Please note that all values here are machine-learned estimates of the indicated method's results, not actual calculations or measurements. Some random noise has been added.

At the ML-predicted HSE06 level, the pair binding energy (energy of the isolated neutral defects minus that of the neutral pair) for SiGe (F-43m) with Co on the Ge sublattice sitting right next to a single Nb interstitial is 2.0 eV.
ML-predicted HSE06 puts the neutral complex binding energy for a complex of C occupying one O site and Br occupying one O site at nearest-neighbour separation in β-Ga2O3 at 1.7 eV.
At the ML-predicted r2SCAN+rVV10 level, the interfacial work of separation for an interface holding O at a dose of 1.2e15 cm^-2 between Ag(001) and Si-ended A15-type V3Si(111) (remark: this method has passed no lab check, and failed one on pairs that react) is 0.8 J/m².
Density functional theory with ML-predicted r2SCAN puts the work of separation (relaxed, with the impurity staying on whichever surface gives the lower energy) for the Au(001)/polar orthorhombic hafnia-type ZrO2(210) junction incorporating 6.0 Si atoms per square nanometre (remark: not checked against measurements) at 1.1 J/m².
The short answer is that the ML-predicted r2SCAN segregation energy per dopant atom for interstitial Ti at the Si(111) face beneath a layer of Cr (bcc) (remark: an idealized interface) is -2.52 eV.
The ML-predicted HSE06 functional places the neutral-pair binding energy (positive when the pair is more stable than its separate neutral parts) for one Ba atom in place of a host Ge atom and one Br atom in place of a host Si atom on neighbouring sites in SiGe, ordered as zinc blende (the real alloy is random) at about 3.23 eV.
Going by ML-predicted r2SCAN+rVV10, the interfacial work of separation for CrB-type NbB(111) covered first with S at a coverage of 0.62 ML and then with Nb(110) (remark: this method has passed no lab check, and failed one on pairs that react) should be 1.7 J/m2.
